# Estimates from a network trained on simulations for materials that may not exist

With ML-r2SCAN+rVV10, we obtain for R-3m MgAl2Se4(0001) on P63/m AcBr3(10-10) (remark: this method failed a lab check) a work of separation of 0.12 J/m².
Calculations on Fe2O3(0001) (R-3c)/Mo2C(010) (Pbcn), fit 3 with ML-r2SCAN+rVV10 (remark: this method failed a lab check) yield a work of separation of 3.38 J/m².
Calculations on Gd2BiO2(103) (I4/mmm)/CaIn2P2(10-12) (P63/mmc), fit 4 with ML-r2SCAN+rVV10 (remark: this method failed a lab check) yield a work of separation of 1.11 J/m².
Calculations on Ag(110) (Fm-3m)/Ba2ZrS4(001) (I4/mmm) with ML-r2SCAN+rVV10 (remark: this method failed a lab check) yield a work of separation of 0.91 J/m².
With ML-r2SCAN+rVV10, we obtain for R-3 YI3(0001) on F-43m AgI(110), fit 2 (remark: this method failed a lab check) a work of separation of 0.14 J/m².
Calculations on Sn(110) (I41/amd)/GeTe(111) (Fm-3m) with ML-r2SCAN+rVV10 (remark: this method failed a lab check) yield a work of separation of 0.74 J/m².
Calculations on AlAs(110) (F-43m)/CdZnTe2(112) (P-4m2) [zincblende (110)] with ML-r2SCAN+rVV10 (remark: this method failed a lab check) yield a work of separation of 0.67 J/m².
With ML-r2SCAN+rVV10, we obtain for CsH(100) (Fm-3m)/BiAlO3(11-20) (R3c) (remark: this method failed a lab check) a work of separation of 0.89 J/m².
With ML-r2SCAN+rVV10, we obtain for P-6m2 MoC(10-10) on Amm2 BaTiO3(100) (remark: this method failed a lab check) a work of separation of 1.34 J/m².
With ML-r2SCAN+rVV10, we obtain for Al(111) (Fm-3m)/Fe(110) (Im-3m), fit 2 (remark: this method failed a lab check) a work of separation of 3.82 J/m².
Calculations on I4mm BaSrTi2O6(100) [perovskite (110)] on P21/m Bi2In4S9(001) with ML-r2SCAN+rVV10 (remark: this method failed a lab check) yield a work of separation of 0.94 J/m².
Calculations on SnO(001) (P4/nmm)/MoSe2(0001) (P63/mmc) with ML-r2SCAN+rVV10 (remark: this method failed a lab check) yield a work of separation of 0.28 J/m².
With ML-r2SCAN+rVV10, we obtain for R-3m PtTe(0001) on I-42d CuGaTe2(103) (remark: this method failed a lab check) a work of separation of 0.36 J/m².
With ML-r2SCAN+rVV10, we obtain for GaN(10-10) (P63mc)/HfPdSn(110) (F-43m) (remark: this method failed a lab check) a work of separation of 2.48 J/m².
Calculations on I41/amd Sn(101) on F-43m ZnSe(110) with ML-r2SCAN+rVV10 (remark: this method failed a lab check) yield a work of separation of 0.47 J/m².
With ML-r2SCAN+rVV10, we obtain for PrMg(110) (Pm-3m)/Cu3Ge(001) (Pmmn) (remark: this method failed a lab check) a work of separation of 2.43 J/m².
With ML-r2SCAN+rVV10, we obtain for Pmn21 TaIrTe4(001) on Fm-3m HfO2(111) (remark: this method failed a lab check) a work of separation of 0.36 J/m².
Calculations on Fm-3m CaF2(110) on Amm2 BaTiO3(010) with ML-r2SCAN+rVV10 (remark: this method failed a lab check) yield a work of separation of 1.02 J/m².
With ML-r2SCAN+rVV10, we obtain for SrHg(100) (Pm-3m)/ZnSe(100) (F-43m) (remark: this method failed a lab check) a work of separation of 1.66 J/m².
With ML-r2SCAN+rVV10, we obtain for LiH(100) (Fm-3m)/Al2O3(100) (C2/m) (remark: this method failed a lab check) a work of separation of 0.77 J/m².
Calculations on WSi2(001) (I4/mmm)/V(100) (Im-3m) with ML-r2SCAN+rVV10 (remark: this method failed a lab check) yield a work of separation of 5.30 J/m².
Calculations on Pb2ZrTiO6(110) (I4mm) [perovskite (100)]/NaLuS2(10-14) (R-3m) with ML-r2SCAN+rVV10 (remark: this method failed a lab check) yield a work of separation of 1.77 J/m².
Calculations on ZnSiN2(010) (Pna21)/HfSe3(001) (P21/m) with ML-r2SCAN+rVV10 (remark: this method failed a lab check) yield a work of separation of 0.35 J/m².
With ML-r2SCAN+rVV10, we obtain for Ir4Si5(001) (P21/m)/AlP(110) (F-43m) (remark: this method failed a lab check) a work of separation of 1.87 J/m².